Surrogate-model predictions:

With ML-r2SCAN, we obtain for the ordered PbHf0.8Ti0.2O3(11-1) surface [Cm] a surface energy of 1.03 J/m^2.

Calculations on an isolated Se impurity in face-centered cubic Al with ML-r2SCAN yield a solution energy relative to the elemental solute of 1.04 eV.

With ML-r2SCAN, we obtain for LaNi6Zn6 [Immm] a free-carrier plasma frequency of 3.64 eV.

With ML-r2SCAN+U, we obtain for the (101) facet of sodium tin oxide Na2Sn3O7 [Pnma] a surface energy of 1.18 J/m^2.

With ML-r2SCAN, we obtain for the BaIn2CoMo3O15(010) surface [Pbcn] a DFT-r2SCAN H2O adsorption energy of -1.02 eV.

With ML-HSE06, we obtain for the potassium magnesium vanadium fluoride K3MgV2F9 [P-3m1] an estimated band gap of 3.97 eV.

With ML-r2SCAN+rVV10, we obtain for Fm-3m Rb2Se(110) on F-43m InP(110) (remark: this method failed a lab check) an ideal work of separation of 0.63 J/m^2.

Calculations on amorphous As89Ta11 oxide with an ML model of a learned potential yield a mass per unit volume of 4.03 g cm⁻³.

With ML-r2SCAN+rVV10, we obtain for monolayer WSe2 on TiS2 a rigid work of separation of 0.31 J/m^2.

With an ML model of a learned potential, we obtain for amorphous Ga15Ge4Te73Se8 a mass per unit volume of 5.40 g cm⁻³.

Calculations on Ir(001) on top of MgWO4(−111) with ML-r2SCAN+rVV10 (remark: this method failed a lab check) yield an ideal work of separation of 1.17 J/m^2.

With ML-r2SCAN+rVV10, we obtain for Gd2Te5O13 [P-1] a formation energy per atom of -1.89 eV atom⁻¹.

Calculations on Ti alloyed with Ru (T = 550 K) with ML-r2SCAN yield a segregation free energy at grain boundaries (ΔF_seg) of -0.54 eV.

With ML-r2SCAN+rVV10, we obtain for Au(001) on top of TiB(210) (remark: this method failed a lab check) an ideal work of separation of 3.28 J/m^2.

With ML-r2SCAN+rVV10 with HSE06 band edges, we obtain for hexagonal Zn(0001) deposited on cubic TbNiSb(110) (remark: this method failed a lab check; 4f levels left out) an electron Schottky barrier of 0.15 eV.

With ML-r2SCAN, we obtain for CaFe3Ag4Se3O4F [P-1] (at 300 K) an isotopically pure κph of 0.85 W/m·K.

Calculations on interstitial Ge diffusion in Ge3AsP2 [C2/m] (ion charge: 3, path: the easiest) with ML-r2SCAN+rVV10 on a learned potential's paths yield a migration barrier of 0.44 eV.

Calculations on Lu4Si9O3N14 [Cm] with ML-r2SCAN yield a static k value of 11.8.

Calculations on the (110) facet of rubidium thallium protactinium fluoride RbTl2PaF8 [I-4m2] (from the bulk band edges) with ML-r2SCAN yield an ionisation energy of 6.87 eV.

With ML-r2SCAN, we obtain for the scandium hafnium hydride Sc7Hf3H5 [P63mc] an estimated band gap of 0.00 eV.

With ML-r2SCAN, we obtain for the intermetallic Ba2Zn3Al(111) surface [Fmmm] a surface energy of 0.55 J/m^2.

Calculations on a Te_Mg center in Ra2MgTeO6 [Fm-3m] with ML-r2SCAN with HSE06 band edges (remark: further charges may be stable) yield an acceptor level (−/0) above Ev of 3.60 eV.

With ML-r2SCAN, we obtain for Hf2Zr4Se3 [C2/m] a free-carrier plasma frequency of 2.49 eV.

Calculations on HfZrScTaSbAu [P3m1] with ML-r2SCAN yield an estimated band gap of 0.00 eV.

With ML-r2SCAN+rVV10 with HSE06 band edges, we obtain for a tetragonal BaWO4(001)/chalcopyrite MgGeP2(100) heterostructure a valence-band offset (BaWO4 minus MgGeP2) of -3.81 eV.

Calculations on rhombohedral B6As(10-11) deposited on orthorhombic Bi2S3(100) with ML-r2SCAN+rVV10 (remark: this method failed a lab check) yield an ideal work of separation of 1.58 J/m^2.

With ML-r2SCAN+rVV10 with HSE06 band edges, we obtain for the Co(0001)–1L ZrS3 interface (remark: this method failed a lab check) an electron Schottky barrier of 0.16 eV.

With ML-r2SCAN+rVV10, we obtain for a-Si-N (16 at.% N, balance Si, 2.382 g/cm3) (remark: a learned potential made the glass) an energy of formation from the elements of -0.03 eV atom⁻¹.

Calculations on S diffusion via vacancies in Li2NiP2S6 [R-3m] (ion charge: -2, path: the easiest) with ML-r2SCAN+rVV10 on a learned potential's paths yield a migration barrier of 1.11 eV.

Calculations on Ar3VSe8 [R3m] with ML-HSE06 yield an estimated band gap of 0.23 eV.

Calculations on the (301) surface of Ni(OH)F [Pnma] with ML-r2SCAN+rVV10 yield a surface energy of 0.88 J/m^2.

Calculations on Cu3Au(111) on top of TiAl-terminated Ti3AlN(111) with ML-r2SCAN+rVV10 (remark: this method failed a lab check) yield an ideal work of separation of 3.86 J/m^2.